melt-quenched amorphous Sc16As25S59 (at.%)
functional: ML-r2SCAN+D3
remark: a learned potential made the glass
estimated band gap (tail states excluded): 2.03 eV

amorphous Y42Al30Si28 oxide
functional: ML-DFT-r2SCAN
remark: a learned potential made the glass
estimated E_g including tail states: 4.50 eV